Estimates for ideal, clean interfaces

1. Fm-3m TbAs(100) on P4mm BaTiO3(110): ML-r²SCAN+rVV10 (remark: this method failed a lab check: work of separation) work of separation 1 J/m²